Surrogate-model predictions

compound  functional  remark  work of separation [J/m²]
interface between Ga(010) and HfN(001)  ML-estimated r2SCAN+rVV10  this method has passed no lab check, and failed one on pairs that react  2.11
cubic HoTl(110) deposited on chalcopyrite ZnSnSb<sub>2</sub>(110)  ML-estimated r2SCAN+rVV10  this method failed a lab check: work of separation  1.51
P4/mmm Ba2Nb5O9(001) on Fm-3m PbF2(111)  ML-estimated r2SCAN+rVV10  this method failed a lab check: work of separation  0.87
bcc Cr(111) deposited on monoclinic Nb<sub>2</sub>O<sub>5</sub>(100)  ML-estimated r2SCAN+rVV10  this method failed a lab check: work of separation  2.58
P63/mmc PtSn(10-10) on Fddd BaAu2P4(001)  ML-estimated r2SCAN+rVV10  this method failed a lab check: work of separation  1.42
hexagonal InN(11-20) deposited on half-Heusler TaRuSb(110)  ML-estimated r2SCAN+rVV10  -  2.43
fluorite-type NiSi<sub>2</sub>(110) deposited on trigonal Si<sub>3</sub>N<sub>4</sub>(10-10)  ML-estimated r2SCAN+rVV10  this method failed a lab check: work of separation  2.36
rhombohedral LiCoO₂(101̄4) covered by cubic ZnS(110)  ML-estimated r2SCAN+rVV10  -  0.61
orthorhombic InSbS<sub>3</sub>(001) deposited on rock-salt KI(110)  ML-estimated r2SCAN+rVV10  -  0.26
cubic HoTe(100) deposited on tetragonal FePt(100)  ML-estimated r2SCAN+rVV10  -  2.48
bcc W(110) deposited on monoclinic As<sub>2</sub>Te<sub>3</sub>(001)  ML-estimated r2SCAN+rVV10  this method failed a lab check: work of separation  2.72
FeB-type ZrGe(110) deposited on tetragonal BaWO<sub>4</sub>(001)  ML-estimated r2SCAN+rVV10  this method failed a lab check: work of separation  0.78